Estimates for ideal, clean interfaces

With estimated r2SCAN+rVV10, we obtain for a P63/mmc Ta4AlC3(0001)/Fm-3m LaMg3(100) junction a work of separation of 2.48 J/m².
Calculations on a Fd-3m NdMg2(100)/P4/mmm TiAlN2(110) [rock salt (100)] junction with estimated r2SCAN+rVV10 yield a work of separation of 1.6 J/m².